* Ra3P2Se8 in P-3m1: ML-r²SCAN+rVV10 effective hole mass 0.70 m₀
* TlSbSe2 in P21/m: ML-r²SCAN+rVV10 shear elastic modulus 14.2 GPa
* Na2ZnTiO4(310) in I-4: ML-r2SCAN meta-GGA E_vac − E_VBM 5.08 eV
* YNb2Sn3 in C2/m: ML-r2SCAN meta-GGA predicted energy band gap 0.00 eV
* Be3Zn gate electrode on a-SiO2: ML-r2SCAN meta-GGA (remark: a learned potential made the glass) unrelaxed W_sep 1.40 J/m²
* tetragonal TiH2 (101) contact on rhombohedral AgInO2 (01-12): ML-r²SCAN+rVV10 with HSE06 band edges (remark: this method failed a lab check) Schottky barrier Φ_n -0.17 eV
* LiAl2Cd4AgTe8 in P21: ML-HSE06 hybrid DFT predicted energy band gap 2.11 eV
* Cs3AcF6 in P21/c: ML-r2SCAN meta-GGA predicted energy band gap 6.46 eV
* YAu6In in Pmm2: ML-r2SCAN meta-GGA shear elastic modulus 22.8 GPa
* Ca5Ni2(100) in C2/c: an ML model of the study of adsorption in HSE06 (starting from r²SCAN's structures) CO adsorption energy (HSE06) -1.71 eV
* HfZr5 in P6/mmm, Vac_Zr (q = 0) center, Zr-rich conditions: ML-r2SCAN meta-GGA formation energy E_f 2.45 eV
* Sr4TaVCl2O8 in Pbcm: ML-r²SCANh static dielectric constant κ 11.9
* Ti3Zn5 in I4/mmm, (116) surface: ML-r²SCAN+rVV10 work function φ 4.17 eV
* HgSnSe in R3m, Ni_i center, optimal growth conditions for forming the defect: ML-r²SCAN with HSE06 band edges (remark: further charges may be stable) formation energy for E_F in the middle of the band gap 1.26 eV
* Hf3Te2Se4(10-10) in P31m: ML-r²SCAN+rVV10 surface energy per unit area 0.69 J/m²
* Cr (110)/CeO2 (110) (fluorite structure): ML-r²SCAN+rVV10 (remark: this method failed a lab check) ideal work of separation (W_sep) 2.49 J/m²